Estimates for ideal, clean interfaces

Formula  Method  Remark  Work of separation [J/m²]
P4/mmm TiAl(001) on P-4m2 HgCdTe2(001) [zincblende (100)]  estimated r2SCAN+rVV10  this method failed a lab check: work of separation  2.8
face-centered cubic Ag (111)/cubic LaMg (110) stack  estimated r2SCAN+rVV10  -  2.02
hexagonal WS₂ (0001)/monoclinic HfZrO₄ (001) [ferroelectric hafnia (100)] stack  estimated r2SCAN+rVV10  -  0.35
cubic TaC (100)/tetragonal Hf₂Si (101) stack  estimated r2SCAN+rVV10  -  3.17
tetragonal Pd₄S (001)/trigonal Sb₂Te (0001) stack  estimated r2SCAN+rVV10  -  2.19
Pm-3m BaMoO3(100) on P6/mmm NbAu2(11-20)  estimated r2SCAN+rVV10  -  2.29
rutile RuO₂ (110)/cubic InSb (100) stack  estimated r2SCAN+rVV10  this method failed a lab check: work of separation  1.85
orthorhombic YGe (001)/tetragonal CrO₂ (101) stack  estimated r2SCAN+rVV10  -  2.67
cubic V₃Sb (110)/cubic GaAs (110) stack  estimated r2SCAN+rVV10  this method failed a lab check: work of separation  3.62
Fddd TiSi2(111) on R-3m RbSmS2(11-20)  estimated r2SCAN+rVV10  this method failed a lab check: work of separation  0.84
P4/mbm Mo3B2(110) on Fm-3m Al(110)  estimated r2SCAN+rVV10  -  3.78
hexagonal LiO (0001)/4H SiC (0001)A stack  estimated r2SCAN+rVV10  -  4.61
R32 Ni3Se2(10-11) on I4/mmm Ba3In2O6(001)  estimated r2SCAN+rVV10  this method failed a lab check: work of separation  1.07
hexagonal HfB₂ (0001)/cubic Ge (100) stack  estimated r2SCAN+rVV10  this method failed a lab check: work of separation  3.27
Pm-3m MgAg(111) on P4/nmm Bi2OS2(001)  estimated r2SCAN+rVV10  this method failed a lab check: work of separation  0.81
face-centered cubic Ni (111)/rhombohedral CsGeI₃ (112̄0) stack  estimated r2SCAN+rVV10  this method failed a lab check: work of separation  1.29
Pnma PtSi(011) on R-3m RbLuO2(0001)  estimated r2SCAN+rVV10  this method failed a lab check: work of separation  0.65
tetragonal YSi₂ (001)/tetragonal TaO₂ (110) stack  estimated r2SCAN+rVV10  -  1.29
Pnma LaYO3(001) on I-42d ZnSnAs2(110)  estimated r2SCAN+rVV10  -  1.13
cubic Laves phase NdPt₂ (110)/hexagonal Ta₂AlC (0001) stack  estimated r2SCAN+rVV10  -  4.37
P4/mmm CoPt(101) on P4/mmm FePt(001)  estimated r2SCAN+rVV10  -  4.78
Fm-3m Au(100) on Cmcm CaTi2O4(010)  estimated r2SCAN+rVV10  -  2.08
tetragonal Ba₃SiO₅ (001)/wurtzite CuI (112̄0) stack  estimated r2SCAN+rVV10  -  0.5
fcc Rh (100)/cubic LaPt₂ (110) stack  estimated r2SCAN+rVV10  -  4.03